{"compound": "CdGaSbTe", "space_group": "R3m", "method": "ML-r²SCAN+rVV10", "isotopically pure average lattice thermal conductivity at room temperature (r2SCAN, BTE) [W/(m·K)]": 7.0}
{"compound": "BiCu2AlS4", "space_group": "I-42m", "method": "ML-r²SCAN+rVV10", "isotopically pure average lattice thermal conductivity at room temperature (r2SCAN, BTE) [W/(m·K)]": 2.24}
{"compound": "Sr5Ga6O14", "space_group": "Cmc2_1", "method": "ML-r2SCAN", "isotopically pure average lattice thermal conductivity at room temperature (r2SCAN, BTE) [W/(m·K)]": 1.84}
{"compound": "KNaAg2I4", "space_group": "I222", "system": "300 K", "method": "ML-r²SCAN+rVV10", "isotopically pure lattice thermal conductivity [W/(m·K)]": 0.279}
{"compound": "GeSSe", "space_group": "C2/m", "system": "300 K", "method": "ML-r²SCAN+rVV10", "isotopically pure lattice thermal conductivity [W/(m·K)]": 5.6}
{"compound": "Ba6SnHg3Te10S4", "space_group": "Cm", "system": "300 K", "method": "ML-r²SCAN+rVV10", "isotopically pure lattice thermal conductivity [W/(m·K)]": 0.47}
{"compound": "CrSnNbO6", "space_group": "P4_2nm", "system": "300 K", "method": "ML-r²SCAN+U", "isotopically pure lattice thermal conductivity [W/(m·K)]": 14.4}
{"compound": "Zn2MnTe2", "space_group": "P21/c", "system": "temperature: 300", "method": "ML-r²SCAN+rVV10", "isotopically pure average lattice thermal conductivity at room temperature (r2SCAN, BTE) [W/(m·K)]": 1.23}
{"compound": "CsFeO2", "space_group": "Pna21", "system": "at 300 K", "method": "ML-r²SCAN+U", "isotopically pure lattice thermal conductivity [W/(m·K)]": 1.33}
{"compound": "GaCl2", "space_group": "Pnna", "method": "ML-r²SCAN+rVV10", "isotopically pure average lattice thermal conductivity at room temperature (r2SCAN, BTE) [W/(m·K)]": 0.50}
{"compound": "RbPO3", "space_group": "Pmn2_1", "system": "temperature: 300", "method": "ML-r2SCAN", "isotopically pure average lattice thermal conductivity at room temperature (r2SCAN, BTE) [W/(m·K)]": 0.89}
{"compound": "Ba3ZnTa2O9", "space_group": "P-3m1", "method": "ML-r2SCAN", "isotopically pure average lattice thermal conductivity at room temperature (r2SCAN, BTE) [W/(m·K)]": 4.6}
{"compound": "TiPtSn", "space_group": "F-43m", "method": "ML-r²SCAN+rVV10", "isotopically pure average lattice thermal conductivity at room temperature (r2SCAN, BTE) [W/(m·K)]": 19.2}
{"compound": "Na3AgSe2", "space_group": "R-3c", "system": "temperature: 300", "method": "ML-r2SCAN", "isotopically pure average lattice thermal conductivity at room temperature (r2SCAN, BTE) [W/(m·K)]": 1.50}
{"compound": "AgNiSiO4", "space_group": "P4/nmm", "system": "300 K", "method": "ML-r²SCAN+U", "isotopically pure lattice thermal conductivity [W/(m·K)]": 4.4}
{"compound": "NiSb2F8", "space_group": "P2_1/c", "system": "300 K", "method": "ML-r²SCAN+U", "isotopically pure lattice thermal conductivity [W/(m·K)]": 1.08}
{"compound": "KNaLaTaO5", "space_group": "P4/nmm", "system": "at 300 K", "method": "ML-r2SCAN", "isotopically pure lattice thermal conductivity [W/(m·K)]": 2.63}
{"compound": "half-Heusler HfNiSi", "system": "temperature: 300", "method": "ML-r2SCAN", "isotopically pure average lattice thermal conductivity at room temperature (r2SCAN, BTE) [W/(m·K)]": 28.6}
{"compound": "YMnFe3MoO12", "space_group": "C2/c", "system": "300 K", "method": "ML-r²SCAN+U", "isotopically pure lattice thermal conductivity [W/(m·K)]": 3.13}
{"compound": "BaLu2Te4", "space_group": "Pnma", "system": "300 K", "method": "ML-r²SCAN+rVV10", "isotopically pure lattice thermal conductivity [W/(m·K)]": 1.90}
{"compound": "K3Ag3P2", "space_group": "R-3m", "system": "300 K", "method": "ML-r²SCAN+rVV10", "isotopically pure lattice thermal conductivity [W/(m·K)]": 1.18}
{"compound": "PuClF2", "space_group": "Cmcm", "system": "at 300 K", "method": "ML-r²SCAN+U", "isotopically pure lattice thermal conductivity [W/(m·K)]": 2.69}
{"compound": "B", "space_group": "R-3m", "method": "ML-r2SCAN", "isotopically pure average lattice thermal conductivity at room temperature (r2SCAN, BTE) [W/(m·K)]": 136}
{"compound": "ZnInGaTeP2", "space_group": "Imm2", "method": "ML-r²SCAN+rVV10", "isotopically pure average lattice thermal conductivity at room temperature (r2SCAN, BTE) [W/(m·K)]": 18.0}
{"compound": "Sc2B3HO6F", "space_group": "P2/m", "system": "temperature: 300", "method": "ML-r2SCAN", "isotopically pure average lattice thermal conductivity at room temperature (r2SCAN, BTE) [W/(m·K)]": 8.0}
{"compound": "CrCu9Ag2I8Cl4", "space_group": "I-42m", "system": "300 K", "method": "ML-r²SCAN+rVV10", "isotopically pure lattice thermal conductivity [W/(m·K)]": 0.42}
{"compound": "Rb3InS3", "space_group": "C2/m", "system": "at 300 K", "method": "ML-r²SCAN+rVV10", "isotopically pure lattice thermal conductivity [W/(m·K)]": 0.53}
{"compound": "InGaSb2", "space_group": "P-4m2", "system": "300 K", "method": "ML-r²SCAN+rVV10", "isotopically pure lattice thermal conductivity [W/(m·K)]": 14.4}
{"compound": "Sr2Sc2O5", "space_group": "Pnma", "system": "at 300 K", "method": "ML-r2SCAN", "isotopically pure lattice thermal conductivity [W/(m·K)]": 3.9}
{"compound": "MgLa2Te4", "space_group": "I-42d", "system": "300 K", "method": "ML-r²SCAN+rVV10", "isotopically pure lattice thermal conductivity [W/(m·K)]": 0.91}
{"compound": "BaMg2PN", "space_group": "Cmcm", "system": "300 K", "method": "ML-r2SCAN", "isotopically pure lattice thermal conductivity [W/(m·K)]": 5.3}
{"compound": "K3V3O6(BO3)2", "space_group": "P-62m", "method": "ML-r2SCAN", "isotopically pure average lattice thermal conductivity at room temperature (r2SCAN, BTE) [W/(m·K)]": 1.06}